Approximate values: calculated results with some random noise added.

The predicted segregation energy per defect for Mo Σ3(112) with substitutional O at one expanded GB site in a cell of 2 times the boundary area, using approximate r2SCAN (Ansatz, on a learned potential's structure, grain ang: 15, mesh ang: 48, relaxed ang: 10), is -0.28 eV.
According to approximate r2SCAN (VASP, on a learned potential's structure, coarse mesh), the segregation energy per defect for a Σ13(320) GB in Rh with S_i (site 1) + Si_Rh (roomy site) + P_Rh (tight site) equals about -1.21 eV.
The value we adopt for the approximate r2SCAN segregation energy per defect of the Cu Σ11(332) grain boundary with S substituted at the tight site is about -0.4 eV.
In the approximate r2SCAN description of a Σ13(320) CSL boundary in Mo whose spacious atomic site and crowded atomic site are both vacant, the segregation energy per defect is about -2.49 eV.
System: the P-doped W Σ5(310) GB (interstitial site 3); functional: approximate r2SCAN; segregation energy per defect: about -3.33 eV.
The approximate r2SCAN data give the segregation energy per defect for the (110) twist grain boundary (Σ = 3) of Mo with C inserted interstitially in cavity 2 as -1.22 eV.
Evaluating the segregation energy per defect for W Σ5(100) twist GB + N_i (site 2) with approximate r2SCAN (Ansatz, on a learned potential's structure, coarse mesh, spin orbit: True) gives about -3.07 eV.
